PbSnI6 in R-3m; ML-r²SCAN; electron effective mass: 0.53 mₑ
rhombohedral Ba3BiRhO6 in R-3c; ML-r²SCAN; electron effective mass: 2.49 mₑ